Predictions of a model fitted to DFT:

Sr6CuPPb2NO13 in P1, 300 K by ML-r²SCAN => lattice thermal conductivity without isotope scattering 1.0 W/mK
Ca7CuZn8O16 in P1, 300 K by ML-r²SCAN => lattice thermal conductivity without isotope scattering 2.9 W/mK
ordered Ca0.5Sr0.5Te in P4/mmm, 300 K by ML-r2SCAN+rVV10 => lattice thermal conductivity without isotope scattering 9 W/mK
Mg2BeO3 in Imm2, 300 K by ML-r²SCAN => lattice thermal conductivity without isotope scattering 31 W/mK
Cs2UBr5F in Cm, at 300 K by ML-r2SCAN+U => lattice thermal conductivity without isotope scattering 0.31 W/mK
Ra3SbN in P63/mmc by ML-r2SCAN+rVV10 => average lattice thermal conductivity κL at 300 K without isotope scattering (Boltzmann transport equation, r2SCAN) 1.2 W/mK
ordered CuIn0.5Ga0.5Se2 in I-4, temperature: 300 by ML-r2SCAN+rVV10 => average lattice thermal conductivity κL at 300 K without isotope scattering (Boltzmann transport equation, r2SCAN) 6 W/mK
FrCsS in P4/nmm by ML-r2SCAN+rVV10 => average lattice thermal conductivity κL at 300 K without isotope scattering (Boltzmann transport equation, r2SCAN) 0.7 W/mK
Mg2Zr5O12 in P21/c, at 300 K by ML-r²SCAN => lattice thermal conductivity without isotope scattering 5 W/mK
Mg6Sc2CdHg4Se14 in Cc, 300 K by ML-r²SCAN => lattice thermal conductivity without isotope scattering 0.8 W/mK
BeZnTe3S5 in Pm by ML-r²SCAN => average lattice thermal conductivity κL at 300 K without isotope scattering (Boltzmann transport equation, r2SCAN) 1.7 W/mK
CaReOS in C2221, at 300 K by ML-r²SCAN => lattice thermal conductivity without isotope scattering 5 W/mK
ordered Ga0.5Al0.5Te0.75S0.25 in Cmce by ML-r²SCAN => average lattice thermal conductivity κL at 300 K without isotope scattering (Boltzmann transport equation, r2SCAN) 8 W/mK
AgHg2AlTe4 in Pc, temperature: 300 by ML-r2SCAN+rVV10 => average lattice thermal conductivity κL at 300 K without isotope scattering (Boltzmann transport equation, r2SCAN) 0.4 W/mK
Cu2Ti3O8 in P4332 by ML-r²SCAN => average lattice thermal conductivity κL at 300 K without isotope scattering (Boltzmann transport equation, r2SCAN) 4 W/mK
SnS in Pnma, temperature: 300 by ML-r2SCAN+rVV10 => average lattice thermal conductivity κL at 300 K without isotope scattering (Boltzmann transport equation, r2SCAN) 2.5 W/mK
LuAl7Te16O44 in P1, at 300 K by ML-r²SCAN => lattice thermal conductivity without isotope scattering 2.3 W/mK
Ca2BiTaO6 in Cmc21, 300 K by ML-r²SCAN => lattice thermal conductivity without isotope scattering 1.4 W/mK
GeSi7 in P-43m, at 300 K by ML-r²SCAN => lattice thermal conductivity without isotope scattering 75 W/mK
Sr3Zn3Te2O12 in Ia-3d, 300 K by ML-r²SCAN => lattice thermal conductivity without isotope scattering 6 W/mK
GaNb3N6 in Amm2 by ML-r²SCAN => average lattice thermal conductivity κL at 300 K without isotope scattering (Boltzmann transport equation, r2SCAN) 9 W/mK
magnesium silicon arsenide in I-42d, temperature: 300 by ML-r2SCAN+rVV10 => average lattice thermal conductivity κL at 300 K without isotope scattering (Boltzmann transport equation, r2SCAN) 21 W/mK
ordered Cs0.5Rb0.5CaPO4 in P1, 300 K by ML-r²SCAN => lattice thermal conductivity without isotope scattering 0.9 W/mK
AlRhF6 in C2/m, 300 K by ML-r2SCAN+rVV10 => lattice thermal conductivity without isotope scattering 15 W/mK
ordered Si0.75Ge2.25As4 in I-42m, 300 K by ML-r²SCAN => lattice thermal conductivity without isotope scattering 10 W/mK
MgTiN2 in Pnma, at 300 K by ML-r²SCAN => lattice thermal conductivity without isotope scattering 19 W/mK
LaCu3O6 in Imma, 300 K by ML-r2SCAN+rVV10 => lattice thermal conductivity without isotope scattering 12 W/mK
SrZnNiO3 in Pmmm, at 300 K by ML-r2SCAN+U => lattice thermal conductivity without isotope scattering 7 W/mK
K2Ga10Sn3Te19 in C2 by ML-r2SCAN+rVV10 => average lattice thermal conductivity κL at 300 K without isotope scattering (Boltzmann transport equation, r2SCAN) 0.4 W/mK
C2H5O2N in P31 by ML-r²SCAN => average lattice thermal conductivity κL at 300 K without isotope scattering (Boltzmann transport equation, r2SCAN) 2.0 W/mK
ordered Na0.5Li0.5LaTi2O6 in P1, temperature: 300 by ML-r²SCAN => average lattice thermal conductivity κL at 300 K without isotope scattering (Boltzmann transport equation, r2SCAN) 2.4 W/mK
ZrMn3O8 in I41md, temperature: 300 by ML-r²SCAN => average lattice thermal conductivity κL at 300 K without isotope scattering (Boltzmann transport equation, r2SCAN) 14 W/mK